Estimates for ideal, clean interfaces

Q: What does estimated r2SCAN+rVV10 give for FeAl6(001) on a tantalum(100) substrate?
A: The work of separation is 4.21 J/m².

Task: estimate the estimated r2SCAN+rVV10 result for SrTl(110) on a HfRu(100) substrate.
Answer: work of separation 2.66 J/m²

Q: What does estimated r2SCAN+rVV10 give for hexagonal cobalt(10-11) on a nickel disilicide (111) substrate?
A: The work of separation is 3.49 J/m².

Task: estimate the estimated r2SCAN+rVV10 result for Hf3Si2(100) on a palladium monosilicide (011) substrate.
Answer: work of separation 3.46 J/m²

Q: What does estimated r2SCAN+rVV10 give for Ti4O5(100) on a tantalum carbide (100) substrate?
A: The work of separation is 1.96 J/m².

Q: What does estimated r2SCAN+rVV10 give for actinium(110) on a ruthenium monosilicide (110) substrate (remark: this method failed a lab check: work of separation)?
A: The work of separation is 2.9 J/m².

Q: What does estimated r2SCAN+rVV10 give for niobium monoboride (111) on a Hf3Te2(001) substrate?
A: The work of separation is 1.12 J/m².

Q: What does estimated r2SCAN+rVV10 give for yttrium sesquicarbide (100) on an osmium(10-10) substrate?
A: The work of separation is 3.24 J/m².